Crystal & Space group & Method & Static dielectric constant ε_0 \\
\hline
CuCd5O6 & #12 & ML-r2SCAN and HSE06 & 18.0 \\